Task: estimate the ML-r2SCAN+U result for Ba2UF8 (Cmcm) (at 300 K).
Answer: isotopically pure lattice thermal conductivity 1.5 W m⁻¹ K⁻¹